YGa6 on AlGaAs2(001) by ML-r2SCAN with HSE06 band edges (remark: this method failed a lab check) => Schottky barrier height for electrons 0.66 eV
Zr2Rh/AlGaAs2(110) contact by ML-r2SCAN with HSE06 band edges (remark: this method failed a lab check) => Schottky barrier height for electrons 0.70 eV
NiSi/Ge(001) contact by ML-r2SCAN with HSE06 band edges (remark: this method failed a lab check) => Schottky barrier height for electrons 0.58 eV
Sc3In/GaN(000-1) contact by ML-r2SCAN with HSE06 band edges (remark: this method failed a lab check) => Schottky barrier height for electrons 0.16 eV
Zr3Cu4Si2/3C-SiC(110) contact by ML-r2SCAN with HSE06 band edges (remark: this method failed a lab check) => Schottky barrier height for electrons 0.42 eV
HfN/Ge(111) contact by ML-r2SCAN with HSE06 band edges (remark: this method failed a lab check) => Schottky barrier height for electrons 0.62 eV
ScPd3/β-Ga2O3(001) contact by ML-r2SCAN with HSE06 band edges (remark: this method failed a lab check) => Schottky barrier height for electrons 0.11 eV
PdSi/AlN(0001) contact by ML-r2SCAN with HSE06 band edges (remark: this method failed a lab check) => Schottky barrier height for electrons 2.72 eV
Na/ZnO(0001) contact by ML-r2SCAN with HSE06 band edges (remark: this method failed a lab check) => Schottky barrier height for electrons -0.69 eV
RhPb/Si(111) contact by ML-r2SCAN with HSE06 band edges (remark: this method failed a lab check) => Schottky barrier height for electrons 0.59 eV
ScZn on c-BN(110) by ML-r2SCAN with HSE06 band edges (remark: this method failed a lab check) => Schottky barrier height for electrons 3.23 eV
Ti2Pd/CdZnTe2(001) contact by ML-r2SCAN with HSE06 band edges (remark: this method failed a lab check) => Schottky barrier height for electrons 0.64 eV
Ta2C/β-Ga2O3(-201) contact by ML-r2SCAN with HSE06 band edges (remark: this method failed a lab check) => Schottky barrier height for electrons -0.21 eV
VB2/GaN(10-10) contact by ML-r2SCAN with HSE06 band edges (remark: this method failed a lab check) => Schottky barrier height for electrons 0.79 eV
Au3Cu/SiGe(110) contact by ML-r2SCAN with HSE06 band edges (remark: this method failed a lab check) => Schottky barrier height for electrons 0.81 eV
Ta2Si on F-terminated diamond(110) by ML-r2SCAN with HSE06 band edges (remark: this method failed a lab check) => Schottky barrier height for electrons 0.91 eV
YIn on Si(110) by ML-r2SCAN with HSE06 band edges (remark: this method failed a lab check) => Schottky barrier height for electrons 0.40 eV
YNi3 on ZnO(0001) by ML-r2SCAN with HSE06 band edges (remark: this method failed a lab check) => Schottky barrier height for electrons -0.56 eV
VIr3/β-Ga2O3(001) contact by ML-r2SCAN with HSE06 band edges (remark: this method failed a lab check) => Schottky barrier height for electrons 0.59 eV
Nb2Se3/AlGaN2(000-1) contact by ML-r2SCAN with HSE06 band edges (remark: this method failed a lab check) => Schottky barrier height for electrons 2.59 eV
CuAl/GaSb(110) contact by ML-r2SCAN with HSE06 band edges (remark: this method failed a lab check) => Schottky barrier height for electrons 0.31 eV
Ta2Co on AlGaN2(10-10) by ML-r2SCAN with HSE06 band edges (remark: this method failed a lab check) => Schottky barrier height for electrons 1.49 eV
Au5Sn on InAlAs2(001) by ML-r2SCAN with HSE06 band edges (remark: this method failed a lab check) => Schottky barrier height for electrons 0.70 eV
ScPt3/GaN(0001) contact by ML-r2SCAN with HSE06 band edges (remark: this method failed a lab check) => Schottky barrier height for electrons 1.52 eV
YAu/GaSb(110) contact by ML-r2SCAN with HSE06 band edges (remark: this method failed a lab check) => Schottky barrier height for electrons 0.23 eV
Mn3Si/AlGaN2(0001) contact by ML-r2SCAN with HSE06 band edges (remark: this method failed a lab check) => Schottky barrier height for electrons 1.52 eV
Co2Si/Si(110) contact, with segregated Pt by ML-r2SCAN with HSE06 band edges (remark: this method failed a lab check) => Schottky barrier height for electrons 0.65 eV
PdGe/SiGe(001) contact by ML-r2SCAN with HSE06 band edges (remark: this method failed a lab check) => Schottky barrier height for electrons 0.79 eV
V3Si/SiGe(110) contact by ML-r2SCAN with HSE06 band edges (remark: this method failed a lab check) => Schottky barrier height for electrons 0.60 eV
MoB/AlN(0001) contact by ML-r2SCAN with HSE06 band edges (remark: this method failed a lab check) => Schottky barrier height for electrons 2.79 eV
CoSi/β-Ga2O3(100) contact by ML-r2SCAN with HSE06 band edges (remark: this method failed a lab check) => Schottky barrier height for electrons 0.26 eV
PtSn on AlN(10-10) by ML-r2SCAN with HSE06 band edges (remark: this method failed a lab check) => Schottky barrier height for electrons 3.15 eV